Machine-learning estimates, not calculations

Formula & Theory & Remark & Work of separation [J/m²] \\
\hline
I41/a ZrGeO4(001) on Fm-3m K2PtCl6(100) & ML-r2SCAN+rVV10 & - & 0.26 \\
Pnma Ir2Si(001) on Cmc21 HfGeTe4(010) & ML-r2SCAN+rVV10 & this method failed a lab check: work of separation & 1.28 \\